| Crystal | Symmetry | Case | Functional | Remark | Result |
|---|---|---|---|---|---|
| Cu2ZnB2O6 | P21/c, No. 14 | - | ML-r2SCAN meta-GGA | - | optical dielectric constant 3.78 |
| La2CuZn7 | P-4m2, No. 115 | (001) surface | ML-RPBE | - | RPBE-calculated hydrogen adsorption energy ΔE_H* -0.31 eV |
| amorphous SiO2/HfO2 with an oxide layer of Y | - | - | ML-r2SCAN meta-GGA | a learned potential made the glass; this method failed a lab check; the HfO2 is largely crystalline | threshold voltage shift ΔVth -0.389 V |
| In0.9375Ga0.0625As0.5P0.4375Sb0.0625/Al0.25Ga0.75As0.25Sb0.75 interface, (001) orientation, at the in-plane lattice constant of InAs | - | - | ML-HSE06 + SOC | this method failed a lab check | CBO (Al0.25Ga0.75As0.25Sb0.75 relative to In0.9375Ga0.0625As0.5P0.4375Sb0.0625) 0.67 eV |
| crystalline HfWN2/amorphous Al2O3 interface, with 7 O/nm² at the interface | - | - | ML-r2SCAN meta-GGA | a learned potential made the glass; this method failed a lab check | gate electrode EWF 5.10 eV |
| Sc2Co2Al | Fmm2, No. 42 | - | ML-r2SCAN meta-GGA | - | estimated electronic band gap 0.00 eV |
| In3Ge2S7 | I-4, No. 82 | - | ML-r2SCAN+rVV10 | - | estimated electronic band gap 0.00 eV |
| LaAgI3 | C2/c, No. 15 | (201) surface | ML-r2SCAN+U | - | valence band maximum below the vacuum level 4.91 eV |
| CoZr3O7 | P1 | (1-10) surface, from the bulk band edges | ML-HSE06 hybrid DFT | - | valence band maximum below the vacuum level 6.71 eV |
| amorphous Al56Sb44 oxide | - | - | an ML model of a learned potential | - | density 3.91 g/cm3 |
| KY3F10 | Fm-3m | Zr on Y's site | ML-HSE06 hybrid DFT | further charges may be stable | transition level ε(0/+) measured from the VBM 7.43 eV |
| film of Ti3Ga on GaN(0001) | - | - | ML-r2SCAN meta-GGA | - | areal energy density of the interface -1.93 J m⁻² |
| Rb2Eu2(TeO3)3F2 | Cm, No. 8 | diffusion of interstitial F, ion charge: -1, path: the easiest | ML-r2SCAN on a learned potential's paths | - | diffusion energy barrier 0.38 eV |
| monolayer arsenene in contact with HfN(100) | - | - | ML-r2SCAN+rVV10 with HSE06 band edges | this method failed a lab check | Ec − EF at the interface 0.44 eV |
| a-Ge0.93Si0.07O0.8N0.8 | - | - | ML-r2SCAN+rVV10 | a learned potential made the glass | ΔEf -1.00 eV/atom |
| BN | P63/mmc, No. 194 | B-site Be | ML-PBE0 | further charges may be stable | transition level ε(-/0) measured from the VBM 1.19 eV |
| RbSmGaH7 | P21 | - | ML-r2SCAN meta-GGA | - | electron band mass 1.14 mₑ |
| Si1−xGex (x = 0.125)/Si1−xSnx (x = 0.0625) interface, (001) orientation, at the in-plane lattice constant of Si0.25Ge0.75 | - | - | ML-HSE06 + SOC | this method failed a lab check | VBO (Si0.875Ge0.125 relative to Si0.9375Sn0.0625) -0.01 eV |
| RbSe3 | P21/c, No. 14 | (001) surface, from the bulk band edges | ML-r2SCAN meta-GGA | - | valence band maximum below the vacuum level 4.39 eV |
| PdSi8C9 | Imm2, No. 44 | - | ML-r2SCAN meta-GGA | - | estimated electronic band gap 0.08 eV |
| HfAs2 | C2/m, No. 12 | - | ML-r2SCAN meta-GGA | - | formation energy per atom -0.77 eV/atom |
| V2PtC | R-3m, No. 166 | - | ML-r2SCAN meta-GGA | - | estimated electronic band gap 0.00 eV |
| Mn2Cu3Ge3 | Pm | - | ML-r2SCAN meta-GGA | - | formation energy per atom -0.01 eV/atom |
| InxAl1−xSb (x = 0.3125)/GaAs1−xSbx (x = 0.8125) interface, (001) orientation, at the in-plane lattice constant of GaSb | - | - | ML-HSE06 + SOC | this method failed a lab check | VBO (In0.3125Al0.6875Sb relative to GaAs0.1875Sb0.8125) -0.16 eV |